Machine-learning estimates, not calculations

ML-predicted DFT-HSE06 gives an O atom occupying a C lattice site complexed with an interstitial Ni atom in 4H-SiC (remark: shallow levels aren't counted) a (2+/1+) defect level above the top of the valence band of 1.47 eV.
ML-predicted DFT-HSE06 predicts that an interstitial Cu atom complexed with an interstitial K atom in monoclinic HfO2 (remark: shallow levels aren't counted) has a (3+/2+) defect level above the top of the valence band of 2.14 eV.